Estimates, from a fitted model

# ML-estimated band gap [eV]; ML-estimated bulk modulus [GPa]; ML-estimated static dielectric constant; ML-estimated enthalpy of formation from the elements [eV/atom]
CaNd2O4 | 5.0 113 23.4 -3.58
EuCdSnS4 | 2.2 43.5 11.7 -1.17
Al0.9In5.1SbP5 | 1.2 67 13.2 -0.34
KLaCdS3 | 3.2 31.7 11.7 -1.68
PtSiS | 1.5 178 18.8 -0.80
Mg2GeS4 | 3.2 56 9.2 -1.19
Cs2GeWO6 | 4.1 40.7 10.7 -2.20
CsGaF4·2H2O (C2/c, monoclinic) | 7.3 22.4 5.9 -2.05